Estimated by a model fitted to DFT

formula, method, remark, result
V(110)/OsO₂(110) (rutile structure) interface, surrogate r²SCAN+rVV10, "this method has passed no lab check, and failed one on pairs that react", separation work 5.2 J/m^2
Pm-3m PrHg(100)/P6₃/mmc SrCuAs(10-10) junction, surrogate r²SCAN+rVV10, this method failed a lab check: work of separation, ideal work of separation (W_sep) 1.64 J/m^2